Estimated by a model fitted to DFT

Compound & Symmetry & System & Method & Remark & Result \\
\hline
4H-carborundum & P6$_{3}$mc & interstitial Cl atom neighboring a F-for-C substitution (Cl$_\text{i}$–F$_\text{C}$) & estimated HSE06 & shallow levels aren't counted & double donor level (2+/+) below E$_{c}$ 1.25 eV \\
tetragonal stannous oxide & P4/nmm & Mo diffusing interstitially, q = +1 & ML-estimated r²SCAN & - & migration barrier 0.95 eV \\
2H-molybdenum(IV) sulfide & P6$_{3}$/mmc & Ga-for-S substitution neighboring an As-for-S substitution (GaS–AsS) & surrogate HSE06 & - & E$_{bind}$ for p-type limit, E$_{F}$ = E$_{v}$ (positive = bound) 0.74 eV \\
alpha-aluminium oxide & - & Ge-for-Al substitution neighboring a Cl-for-O substitution (GeAl–ClO) & ML-HSE06 & - & E$_{bind}$ for Cl$_\text{O}^{+}$ + Ge$_\text{Al}^{2-}$ → (Cl$_\text{O}$-Ge$_\text{Al}$)$^{-}$ (positive = bound) 1.74 eV \\
indium gallium zinc oxide & P2/m & I-for-O substitution neighboring a Ba-for-In substitution (IO–BaIn), an ordered alloy & ML-HSE06 & - & E$_{bind}$ for neutral defects (positive = bound) 2.94 eV \\
alpha-gallium(III) nitride & - & P-for-Ga substitution neighboring a Hf-for-Ga substitution (PGa–HfGa) & ML-estimated HSE06 & - & E$_{bind}$ for Hf$_\text{Ga}^{+}$ + P$_\text{Ga}^{2+}$ → (Hf$_\text{Ga}$-P$_\text{Ga}$)$^{3+}$ (positive = bound) -0.76 eV \\
antiferrodistortive strontium titanium oxide & - & Sb-for-Ti substitution neighboring an I-for-O substitution (SbTi–IO) & surrogate HSE06 & - & E$_{bind}$ for neutral defects (positive = bound) -0.17 eV \\
monoclinic HfO2 & P21/c & Hf on O's site next to N on O's site & surrogate HSE06 & - & E$_{bind}$ for Hf$_\text{O}^{2-}$ + N$_\text{O}^{-}$ → (Hf$_\text{O}$-N$_\text{O}$)$^{3-}$ (positive = bound) -0.06 eV \\